Ca4Al2As2Se3 (space group #166); ML-r²SCAN; total (electronic + ionic) dielectric constant 12.4
Na2CdP2O7 (space group #2); ML-r²SCAN; optical dielectric constant 2.57
Ta3AlC2 (space group R3m), (11-20) surface; an ML model of the study of adsorption in HSE06 (starting from r²SCAN's structures); HSE06 ΔE_ads(N) -2.06 eV
Y2MgSe4 spinel, point defect H_i, growth conditions most conducive to defect formation; ML-r²SCAN+rVV10 with HSE06 band edges (remark: further charges may be stable); defect formation enthalpy with the Fermi energy at midgap 1.55 eV
Li3SbS4 (lithium tetrathioantimonate) (space group #121); ML-r²SCAN+rVV10; bulk modulus 33.2 GPa
Nb2P4O15 (space group P21); ML-r²SCAN; optical dielectric constant 2.96
CsLaMo2O8 (10-1) (space group #13), from the bulk band edges; ML-HSE; E_vac − E_VBM 8.20 eV
Cr2Ru2O11 (space group #167); ML-r²SCAN; enthalpy of formation -1.32 eV atom⁻¹
K5TiInCu3Cl15 (space group #1); ML-r²SCAN+U+rVV10; estimated energy band gap 0.87 eV
BaThBr6 in bilayer form; ML-r²SCAN+rVV10 (remark: this method failed a lab check); W_sep 0.374 J m⁻²
Ba2Pt3O8 (space group R-3m); ML-r²SCAN; total (electronic + ionic) dielectric constant 10.1
ZrY2N3 (130) (space group #71); ML-r²SCAN; electron work function 1.60 eV
PaSe2I (space group Pmmn); ML-r²SCAN+rVV10; enthalpy of formation -1.33 eV atom⁻¹
CsK2Mg2F7 (space group #139); an ML model of an optimally tuned hybrid with spin-orbit coupling; estimated energy band gap 11.26 eV
ZrMo2/O-terminated diamond(111) interface; ML-r²SCAN; interface energy -4.92 J m⁻²
crystalline Zr3WC4 on top of a-ZrO2; ML-r²SCAN (remark: a learned potential made the glass; this method failed a lab check); effective workfunction Φ_eff 3.96 eV